Hg5S12Zn7 (I-4), neutral vacancy on the Zn sublattice (V_Zn), Zn-rich; ML-r2SCAN meta-GGA; E_f 3.68 eV
AlIrO6Sr (P312), neutral vacancy on the O sublattice (V_O), O-rich; ML-r2SCAN meta-GGA; E_f 0.79 eV
Fe4O9Rh2 (P-3c1), neutral vacancy on the O sublattice (V_O), O-rich; ML-r2SCAN meta-GGA; E_f 3.39 eV
RbS2Tl (R-3m), neutral vacancy on the S sublattice (V_S), S-rich; ML-r2SCAN+rVV10; E_f 1.50 eV